Output of a DFT surrogate for known or invented materials (not simulated directly):

Compound & Space group & Theory & Shear modulus μ [GPa] \\
\hline
monoclinic C₅H₄NBr₃ & No. 8 & ML-r2SCAN+rVV10 & 4.9 \\
monoclinic Ba₂Mg₂Zn & No. 15 & ML-r2SCAN & 9.1 \\
monoclinic Be₄HfN₈TiZr₂ & No. 13 & ML-r2SCAN & 135 \\
Nb2Te & P4/nmm & ML-r2SCAN & 27.8 \\